Machine-learning estimates, not calculations

1. orthorhombic YGe3 (010) with a MgCu2-type ZrW2 (110) overlayer: ML-predicted r2SCAN+rVV10 separation work 4.26 J/m^2
2. cubic SrTl (100) with a delafossite PtCoO2 (01-12) overlayer: ML-predicted r2SCAN+rVV10 separation work 2.36 J/m^2
3. hexagonal Ta3AlC2 (0001) with a cubic CoAl (110) overlayer: ML-predicted r2SCAN+rVV10 separation work 4.89 J/m^2
4. δ-TaNi3 (010) with a β-DyH2 (110) overlayer: ML-predicted r2SCAN+rVV10 separation work 2.96 J/m^2
5. orthorhombic LaLuO3 (100) with a cubic FeRh (110) overlayer: ML-predicted r2SCAN+rVV10 (remark: this method failed a lab check: work of separation) separation work 1.87 J/m^2
6. P4/mmm FePt(101) on Fd-3m YRh2(111): ML-predicted r2SCAN+rVV10 separation work 3.33 J/m^2
7. CuAu-type NbIr (110) with a tetragonal TiAl (110) overlayer: ML-predicted r2SCAN+rVV10 separation work 5.28 J/m^2
8. rhombohedral Ba2NF (01-12) with a tetragonal BaZrN2 (001) overlayer: ML-predicted r2SCAN+rVV10 separation work 0.51 J/m^2
9. matlockite-type BaHBr (001) with a CaFe2O4-type SrY2O4 (100) overlayer: ML-predicted r2SCAN+rVV10 separation work 0.3 J/m^2
10. monoclinic TaAs2 (20-1) with a hexagonal HfB2 (11-20) overlayer: ML-predicted r2SCAN+rVV10 separation work 2.58 J/m^2
11. tetragonal Ti4O5 (001) with a tetragonal Sr2Nb5O9 (001) overlayer: ML-predicted r2SCAN+rVV10 separation work 1.54 J/m^2
12. trigonal Ti2O (0001) with a hexagonal NbSe2 (0001) overlayer: ML-predicted r2SCAN+rVV10 separation work 3.17 J/m^2